Rb3La2Cl9 (space group P21/c) by ML-r²SCAN and r²SCAN+rVV10 -> birefringence 0.023